Machine-learning estimates, not calculations

crystal, symmetry, case, theory, result
GaP, -, "Br in interstitial configuration [-1], zinc-blende", ML-HSE06, energy barrier for diffusion (excluding formation) 0.95 eV
ZrO2, -, "As substituting O and migrating via a O vacancy carrying total charge -1, monoclinic", ML-r2SCAN, kinetic barrier to long-range diffusion 2.9 eV
diamond-cubic Ge, Fd-3m, "vacancy-mediated vanadium diffusion on the Ge sublattice, neutral charge state", ML-predicted HSE06, migration barrier 1.29 eV
SiC, F-43m, "O on Si moving with a neighbouring V_Si carrying total charge 0, 3C", surrogate r2SCAN, diffusion barrier 6.72 eV
HfO2, Pca21, "interstitial vanadium diffusion, polar orthorhombic, +3 charge state", ML-estimated HSE, migration barrier 2.61 eV
ZnSe, -, "substitutional Zr on the Zn sublattice diffusing with a Zn vacancy with charge -2, zinc-blende", ML-predicted HSE06, migration enthalpy 1.7 eV
Sc2O3, Ia-3, "Mo(i), q = +3, bixbyite", estimated r2SCAN, migration energy 2.29 eV
Al2O3, R-3c, "migration of interstitial tantalum, corundum, charge 0", ML-r2SCAN, diffusion barrier 2.17 eV